- interface of Si0.125Ge0.875 with Si0.71875Ge0.28125, coherently strained to (001)-oriented Si0.25Ge0.75: ML-HSE06 + spin-orbit coupling (remark: this method failed a lab check) valence band offset of Si0.125Ge0.875 with respect to Si0.71875Ge0.28125 0.39 eV
- interface of Hg0.5625Zn0.4375S with In0.5Al0.5P, coherently strained to (001)-oriented GaAs: ML-HSE06 + spin-orbit coupling (remark: this method failed a lab check) valence band offset of Hg0.5625Zn0.4375S with respect to In0.5Al0.5P -0.23 eV
- interface of In0.25Al0.1875Ga0.5625As with In0.25Al0.625Ga0.125As, coherently strained to (110)-oriented InAs: ML-HSE06 + spin-orbit coupling (remark: this method failed a lab check) valence band offset of In0.25Al0.1875Ga0.5625As with respect to In0.25Al0.625Ga0.125As 0.20 eV
- interface of In0.375Al0.625As with CdS0.6875Te0.3125, coherently strained to (001)-oriented GaSb: ML-HSE06 + spin-orbit coupling (remark: this method failed a lab check) valence band offset of In0.375Al0.625As with respect to CdS0.6875Te0.3125 0.48 eV
- interface of In0.1875Ga0.8125Sb with Zn0.0625Cd0.9375Se, coherently strained to (001)-oriented GaSb: ML-HSE06 + spin-orbit coupling (remark: this method failed a lab check) valence band offset of In0.1875Ga0.8125Sb with respect to Zn0.0625Cd0.9375Se 1.48 eV
- Al0.0625Ga0.9375As0.1875Sb0.8125/Si0.8125Ge0.15625Sn0.03125 on Ge(110): ML-HSE06 + spin-orbit coupling (remark: this method failed a lab check) valence band offset of Al0.0625Ga0.9375As0.1875Sb0.8125 with respect to Si0.8125Ge0.15625Sn0.03125 0.87 eV
- interface of Si0.09375Ge0.90625 with Si0.9375Sn0.0625, coherently strained to (001)-oriented GaAs: ML-HSE06 + spin-orbit coupling (remark: this method failed a lab check) valence band offset of Si0.09375Ge0.90625 with respect to Si0.9375Sn0.0625 0.45 eV
- interface of GaAs with Al0.6875Ga0.3125P, coherently strained to (001)-oriented GaAs0.5625P0.4375: ML-HSE06 + spin-orbit coupling (remark: this method failed a lab check) valence band offset of GaAs with respect to Al0.6875Ga0.3125P 0.93 eV
- interface of YN with Al0.4375Ga0.5625N, coherently strained to (0001)-oriented GaN: ML-HSE06 + spin-orbit coupling (remark: this method failed a lab check) valence band offset of YN with respect to Al0.4375Ga0.5625N 0.76 eV
- AlAs0.3125Sb0.6875/AlAs on In0.25Ga0.75As(001): ML-HSE06 + spin-orbit coupling (remark: this method failed a lab check) valence band offset of AlAs0.3125Sb0.6875 with respect to AlAs 0.88 eV
- interface of Zn0.125Cd0.875S0.1875Se0.5Te0.3125 with Zn0.625Mg0.375S0.25Te0.75, coherently strained to (001)-oriented Zn0.3125Cd0.6875Se: ML-HSE06 + spin-orbit coupling (remark: this method failed a lab check) valence band offset of Zn0.125Cd0.875S0.1875Se0.5Te0.3125 with respect to Zn0.625Mg0.375S0.25Te0.75 -0.05 eV
- interface of AlAs0.875Sb0.125 with Hg0.375Cd0.625S0.625Se0.0625Te0.3125, coherently strained to (001)-oriented GaSb: ML-HSE06 + spin-orbit coupling (remark: this method failed a lab check) valence band offset of AlAs0.875Sb0.125 with respect to Hg0.375Cd0.625S0.625Se0.0625Te0.3125 0.35 eV
- interface of In0.1875Al0.75Ga0.0625As0.1875P0.8125 with In0.25Ga0.75As, coherently strained to (110)-oriented InP: ML-HSE06 + spin-orbit coupling (remark: this method failed a lab check) valence band offset of In0.1875Al0.75Ga0.0625As0.1875P0.8125 with respect to In0.25Ga0.75As -0.58 eV
- interface of GaAs0.1875P0.8125 with Si0.71875Ge0.28125, coherently strained to (001)-oriented AlAs0.875Sb0.125: ML-HSE06 + spin-orbit coupling (remark: this method failed a lab check) valence band offset of GaAs0.1875P0.8125 with respect to Si0.71875Ge0.28125 -0.24 eV
- interface of In0.25Ga0.75As0.625P0.375 with Al0.4375Ga0.5625As, coherently strained to (001)-oriented AlP: ML-HSE06 + spin-orbit coupling (remark: this method failed a lab check) valence band offset of In0.25Ga0.75As0.625P0.375 with respect to Al0.4375Ga0.5625As 0.14 eV
- interface of In0.1875Ga0.8125Sb with In0.5625Ga0.4375As0.25Sb0.75, coherently strained to (001)-oriented In0.6875Al0.3125As: ML-HSE06 + spin-orbit coupling (remark: this method failed a lab check) valence band offset of In0.1875Ga0.8125Sb with respect to In0.5625Ga0.4375As0.25Sb0.75 0.08 eV
- interface of GaSb with InP0.625Sb0.375, coherently strained to (001)-oriented In0.3125Ga0.6875Sb: ML-HSE06 + spin-orbit coupling (remark: this method failed a lab check) valence band offset of GaSb with respect to InP0.625Sb0.375 0.39 eV
- In0.4375Ga0.5625As0.9375Sb0.0625/In0.6875Al0.3125As0.3125P0.6875 on InP(001): ML-HSE06 + spin-orbit coupling (remark: this method failed a lab check) valence band offset of In0.4375Ga0.5625As0.9375Sb0.0625 with respect to In0.6875Al0.3125As0.3125P0.6875 0.48 eV
- interface of In0.3125Al0.625Ga0.0625Sb with In0.0625Al0.9375As0.3125Sb0.6875, coherently strained to (110)-oriented GaSb: ML-HSE06 + spin-orbit coupling (remark: this method failed a lab check) valence band offset of In0.3125Al0.625Ga0.0625Sb with respect to In0.0625Al0.9375As0.3125Sb0.6875 0.41 eV
- GaSb/Al0.3125Ga0.6875Sb on InP(110): ML-HSE06 + spin-orbit coupling (remark: this method failed a lab check) valence band offset of GaSb with respect to Al0.3125Ga0.6875Sb 0.14 eV
- interface of Al0.25Ga0.75Sb with GaAs, coherently strained to (001)-oriented In0.875Al0.125As: ML-HSE06 + spin-orbit coupling (remark: this method failed a lab check) valence band offset of Al0.25Ga0.75Sb with respect to GaAs 0.28 eV
- In0.125Ga0.875Sb/In0.1875Al0.8125As0.1875Sb0.8125 on In0.125Al0.875Sb(001): ML-HSE06 + spin-orbit coupling (remark: this method failed a lab check) valence band offset of In0.125Ga0.875Sb with respect to In0.1875Al0.8125As0.1875Sb0.8125 0.44 eV
- interface of AlAs0.9375Sb0.0625 with In0.375Al0.625As, coherently strained to (001)-oriented InAs: ML-HSE06 + spin-orbit coupling (remark: this method failed a lab check) valence band offset of AlAs0.9375Sb0.0625 with respect to In0.375Al0.625As 0.00 eV
- interface of Si0.5Ge0.5 with Si0.21875Ge0.78125, coherently strained to (001)-oriented Si0.75Ge0.25: ML-HSE06 + spin-orbit coupling (remark: this method failed a lab check) valence band offset of Si0.5Ge0.5 with respect to Si0.21875Ge0.78125 -0.30 eV